Neural-network predictions for real and hypothetical materials (not calculations)

[ML-DFT (r2SCAN)] Cr1 Nb36 Si23 (110) (#25): E_ads(C) from r2SCAN = 1.14 eV
[ML-hybrid DFT (HSE06)] N4 Ti2 Y3 (#12): predicted band-gap energy = 0.00 eV